# Approximate values from a learned model for materials that may not exist

Calculations on the C49-TiSi2/AlN(10-10) metal-semiconductor junction with ML-DFT (r2SCAN) yield an interface energy E_int of 2.07 J m-2.

Calculations on the Ta2Ni/c-BN(001) metal-semiconductor junction with ML-DFT (r2SCAN) yield an interface energy E_int of 3.74 J m-2.

With ML-DFT (r2SCAN), we obtain for Pd3Pb on InAlAs2(001) an interface energy E_int of 0.32 J m-2.

With ML-DFT (r2SCAN), we obtain for NbPt2 on GaN(0001) an interface energy E_int of 1.82 J m-2.